Q: What does ML-r2SCAN give for Sn2NbAsP6O24 (R3, no. 146)?
A: The electron effective mass is 3.4 m_e.

Q: What does ML-r2SCAN give for the LaC2/AlGaN2(10-10) interface?
A: The interface energy is 0.81 J/m².

Task: estimate the ML-HSE06 result for Na3SrMnN3 (R-3, no. 148).
Answer: estimated band gap 1.83 eV

Task: estimate the ML model of a learned potential result for a-GeAsTeSe (atomic ratio Ge:As:Te:Se = 13:9:64:14).
Answer: density 5.21 g/cm³

Task: estimate the ML-r2SCAN result for PdGaTeO6(20-1) (C2/c, no. 15) (from the bulk band edges).
Answer: ionization potential 6.97 eV

Task: estimate the ML-r2SCAN result for La at infinite dilution in Mn (elemental manganese) (Im-3m, no. 229).
Answer: heat of solution from its element 2.37 eV

Q: What does ML-r2SCAN give for Zr in Pt at 750 K?
A: The free energy of segregation to grain boundaries is -0.16 eV.

Task: estimate the ML-r2SCAN+rVV10 result for a-Ge26.8Nb4.9Bi0.98O67.32 (remark: a learned potential made the glass).
Answer: formation energy -1.89 eV/atom

Q: What does ML-HSE06+SOC give for the Al0.8125Ga0.1875As0.5625P0.4375/MgSTe (Te content 25%) heterojunction on InP(110) (remark: this method failed a lab check)?
A: The hole barrier from the first layer into the second is 1.00 eV.

Task: estimate the ML-r2SCAN result for Ru3Co2(112) (I4/mmm, no. 139).
Answer: work function 4.68 eV

Q: What does ML-r2SCAN give for Nd7Si2Ir7Au3(111) (Pm-3m, no. 221)?
A: The work function is 3.29 eV.

Task: estimate the ML-r2SCAN with HSE06 band edges result for the W5Si3/Si(100) interface, with interfacial Ge (remark: this method failed a lab check).
Answer: electron barrier 0.59 eV

Q: What does ML-HSE06+SOC give for the InGaAs (In content 50%)/In0.1875Al0.8125As0.4375Sb0.5625 heterojunction on Si0.5Ge0.5(001) (remark: this method failed a lab check)?
A: The hole barrier from the first layer into the second is -0.27 eV.

Q: What does ML-r2SCAN+rVV10 give for Ta3Al2C(100) on a KBr(100) substrate (remark: this method failed a lab check)?
A: The work of separation is 0.64 J/m².

Q: What does ML-r2SCAN give for YCoAl3 (Pnma, no. 62)?
A: The formation energy is -0.49 eV/atom.

Task: estimate the ML model of a dielectric-dependent hybrid+SOC result for the β-(In0.125Ga0.875)2O3/β-InScO3 heterojunction on β-Ga2O3(010) (remark: this method failed a lab check).
Answer: hole barrier from the first layer into the second -0.27 eV